Estimated by a model fitted to DFT

Within surrogate HSE06, the complex formed by palladium substituting for silicon and indium substituting for carbon in 4H-silicon carbide (space group P6_3mc, no. 186) is found to have a binding energy (positive if they attract) (In_C(+2) + Pd_Si(0) → In_C–Pd_Si(+2)) of 1.6 eV.
The complex formed by a native nitrogen interstitial and carbon substituting for nitrogen in wurtzite gallium nitride (space group P6_3mc, no. 186) was studied in ML-HSE06, where its binding energy (positive if they attract) (C_N(-1) + N_i(0) → C_N–N_i(-1)) equals 0.4 eV.
Within ML-estimated HSE06, the complex formed by the fluorine interstitial and tin substituting for titanium in rutile titanium dioxide (space group P4_2/mnm, no. 136) is found to have a binding energy (positive if they attract) (Fermi level at mid-gap) of -0.07 eV.
I on O's site next to interstitial Li in monoclinic HfO2 (space group P21/c) was studied in ML-predicted HSE06, where its binding energy (positive if they attract) (Fermi level at the conduction band's bottom) equals 0.51 eV.